Surrogate-model predictions

I4/mmm NbPd3(001) on P4/mmm MnIr(112) by ML-predicted r2SCAN+rVV10 => work of separation 4.4 J/m²
perovskite LaRhO3 (100)/tetragonal InGaSb2 (100) [zincblende (110)] by ML-predicted r2SCAN+rVV10 => work of separation 1.6 J/m²
A-type Nd2O3 (0001)/orthorhombic Ca3SiO (110) by ML-predicted r2SCAN+rVV10 => work of separation 1 J/m²
Fdd2 PtF4(100) on C2/m Ga2O3(100) by ML-predicted r2SCAN+rVV10 => work of separation 1 J/m²